Estimated by a model fitted to DFT

We ran estimated r2SCAN+rVV10 on P21/m MoTe2(001) on Pnma ThS2(100) (remark: this method failed a lab check: work of separation) and found that its ideal work of separation (W_sep) is 0.25 J/m².
When an InAs(110) (F-43m)/ZrO2(001) (P42/nmc) stack is calculated with estimated r2SCAN+rVV10, the ideal work of separation (W_sep) is 0.46 J/m².
When P-6m2 WC(11-20) on R-3m As(0001) is calculated with estimated r2SCAN+rVV10, the ideal work of separation (W_sep) is 1.82 J/m².
When a Ho(0001) (P63/mmc)/KYS2(10-14) (R-3m) stack is calculated with estimated r2SCAN+rVV10 (remark: this method failed a lab check: work of separation), the ideal work of separation (W_sep) is 1.01 J/m².
When the M′-fergusonite-type YTaO4(010)/TiAl(101) interface is calculated with estimated r2SCAN+rVV10 (remark: this method failed a lab check: a work of adhesion's change between two substrates), the separation work is 1.43 J/m².
We ran estimated r2SCAN+rVV10 on a DyH2(110) (Fm-3m)/ZnO(11-20) (P63mc) stack (remark: this method failed a lab check: work of separation) and found that its ideal work of separation (W_sep) is 1.9 J/m².
When a Ti2Se(010) (Pnnm)/BAs(110) (F-43m) stack is calculated with estimated r2SCAN+rVV10 (remark: this method failed a lab check: work of separation), the ideal work of separation (W_sep) is 2.16 J/m².
We ran estimated r2SCAN+rVV10 on the Sn-terminated orthorhombic perovskite-type SrSnO3(010)/NiAl(110) interface (remark: this method failed a lab check: a work of adhesion's change between two substrates) and found that its separation work is 2.03 J/m².